Surrogate-model predictions

Q: What does estimated r2SCAN+rVV10 give for Pnma NiGe(101) on Pnma Ca2SiO4(100) (remark: this method failed a lab check: work of separation)?
A: The ideal work of separation is 0.76 J/m².

Q: What does estimated r2SCAN+rVV10 give for Al(111) on top of TlBiS$_{2}$(10-14) (remark: this method failed a lab check: work of separation)?
A: The ideal work of separation is 0.91 J/m².

Task: estimate the estimated r2SCAN+rVV10 result for ThRh$_{3}$(100) on top of PtP$_{2}$(100) (remark: this method failed a lab check: work of separation).
Answer: ideal work of separation 4.32 J/m²

Task: estimate the estimated r2SCAN+rVV10 result for Ta(100) on top of Xe(110) (remark: this method failed a lab check: work of separation).
Answer: ideal work of separation 0.21 J/m²

Q: What does estimated r2SCAN+rVV10 give for CoGe$_{2}$(201) on top of ThTe(110)?
A: The ideal work of separation is 2.02 J/m².

Q: What does estimated r2SCAN+rVV10 give for TiB$_{2}$(10-12) on top of cubic CuI(110) (remark: this method failed a lab check: work of separation)?
A: The ideal work of separation is 1.72 J/m².

Task: estimate the estimated r2SCAN+rVV10 result for Na(110) on top of HfB$_{12}$(100).
Answer: ideal work of separation 1.55 J/m²

Q: What does estimated r2SCAN+rVV10 give for RuSb$_{2}$(010) on top of Bi$_{2}$O$_{2}$Se(112)?
A: The ideal work of separation is 0.63 J/m².

Task: estimate the estimated r2SCAN+rVV10 result for Lu(10-10) on top of TiO$_{2}$(101) [I4$_{1}$/amd] (remark: this method failed a lab check: work of separation).
Answer: ideal work of separation 2.93 J/m²

Q: What does estimated r2SCAN+rVV10 give for CuMnAs(001) on top of NiSi$_{2}$(111)?
A: The ideal work of separation is 2.86 J/m².

Q: What does estimated r2SCAN+rVV10 give for Pbcn V2C(010) on P213 PdGa(110)?
A: The ideal work of separation is 3.51 J/m².

Q: What does estimated r2SCAN+rVV10 give for Ti$_{3}$SiC$_{2}$(0001) on top of SrPd$_{5}$(0001)?
A: The ideal work of separation is 5.7 J/m².

Q: What does estimated r2SCAN+rVV10 give for Pm-3n Mo3Si(111) on P63/mmc NiSb(0001)?
A: The ideal work of separation is 4.78 J/m².

Q: What does estimated r2SCAN+rVV10 give for Pm-3m HoTl(100) on P63/mmc Os(0001)?
A: The ideal work of separation is 3.84 J/m².

Q: What does estimated r2SCAN+rVV10 give for Hf$_{2}$Ge(101) on top of AgInO$_{2}$(01-12) (remark: this method failed a lab check: work of separation)?
A: The ideal work of separation is 2.25 J/m².

Q: What does estimated r2SCAN+rVV10 give for P-3m1 ZrSe2(0001) on P-3m1 CaI2(0001)?
A: The ideal work of separation is 0.19 J/m².